Surrogate-model predictions

Calculations on a rhombohedral MoB₂(101̄4)/cubic YMg(100) stack with estimated r2SCAN+rVV10 yield a work of separation of 3.06 J/m².
Calculations on I4/mmm WSi2(101) on C2/m Zn2V2O7(111) with estimated r2SCAN+rVV10 (remark: this method failed a lab check: work of separation) yield a work of separation of 1.84 J/m².
With estimated r2SCAN+rVV10, we obtain for a L21 Co₂FeAl(100)/hexagonal Ti(101̄1) stack a work of separation of 5.7 J/m².
Calculations on a rock-salt CdO(100)/monoclinic BiVO₄(010) stack with estimated r2SCAN+rVV10 yield a work of separation of 0.75 J/m².